crystal & space group & functional & electronic permittivity \\
\hline
Al$_2$TeS$_2$ & #9 & ML-HSE06 & 5.4 \\